crystal & symmetry & theory & remark & result \\
\hline
Cu2 Ir6 Pd4 Ti3 V9 & Amm2, #38 & ML-r²SCAN, from the Fermi surface & - & mean plasma energy ħω_p 2.23 eV \\
Ac2 Ba2 Bi1 Mo1 O11 Y1 & C2/m, #12 & ML-r²SCAN & - & electron effective mass m* 1.74 m0 \\
C$_{14}$H$_8$B$_2$O$_6$U & P$\bar{1}$, #2 & ML-r²SCAN+rVV10 & without LO-TO splitting & highest optical phonon frequency at Γ 3206 1/cm \\
N5 Nb3 & C2/c, #15 & ML-r²SCAN & without LO-TO splitting & highest optical phonon frequency at Γ 890 1/cm \\
Hf1 Mg1 Sc2 & Pmm2, #25 & ML-PBEsol & - & modulus of rigidity 32.7 GPa \\
TiSi on AlN(000-1) & - & ML-r²SCAN & - & γ$_{int}$ 2.26 J/m2 \\
glassy NaAlO$_x$ (Na:Al = 57:43) & - & ML-r²SCAN with HSE06's shift & a learned potential made the glass; this method failed a lab check & estimated E$_g$ (Tauc) 4.35 eV \\
Pb(001) in contact with TaC(110) (rock salt structure) & - & ML-r²SCAN+rVV10 & this method failed a lab check & interfacial work of separation 2.02 J/m2 \\